Estimates, from a fitted model

Columns: ML-estimated lattice constant c [Å]; ML-estimated room-temperature thermal conductivity [W/(m K)]; ML-estimated Debye temperature θ_D [K]; ML-estimated bulk modulus K [GPa]; ML-estimated melting temperature T_m [K]
Ho9.53RuAl3.47 intermetallic [P63/mmc, hexagonal]: 9.69, 1.93, 230, 61, 1300
Rb0.97K1.03NiO2 [I4/mmm]: 12.72, 1.98, 230, 31.2, 1100
Ba2H3Br0.8N0.2O6 [P-62m, hexagonal]: 6.78, 1.16, 260, 39.3, 920
ErS6Ge4 [P-6m2, hexagonal]: 11.37, 1.10, 270, 43.7, 1100
rubidium hafnium silver sulfide (Rb2HfAg2S4) [P42/mcm, tetragonal]: 12.35, 0.66, 180, 25.9, 1300
silver sodium indium selenide (Ag0.95Na0.05InSe2) [I-42d, tetragonal]: 12.83, 0.81, 170, 44.1, 1100
MnNSn [P4/nmm, tetragonal]: 8.12, 12.2, 320, 76, 1200
Mn3Sb4(OF)6 [R3, rhombohedral]: 8.81, 1.61, 300, 63, 1100
Gd5Sn3Br [P63/mcm]: 6.86, 2.35, 210, 59, 1800
Ni(PO3)2 [P-31m, trigonal]: 6.58, 7.0, 610, 104, 1300
copper phosphide (CuP) [P4/mmm, tetragonal]: 7.54, 22.2, 340, 95, 980
Fe1.7523Ge0.0177Ni0.96Ru0.27P [I-4, tetragonal]: 4.303, 4.01, 400, 194, 1300
hafnium bromide (HfBr) [R-3m, rhombohedral]: 18.69, 2.94, 190, 44.9, 1500
TaBPbO5 [P3121, trigonal]: 6.99, 1.81, 350, 99, 1500
tantalum manganese zinc oxide (Ta2Mn3ZnO9) [P3c1, trigonal]: 11.99, 2.41, 420, 160, 1800
calcium gallium hydride (CaGa2H8) [P42/m, tetragonal]: 6.39, 3.03, 330, 19.1, 460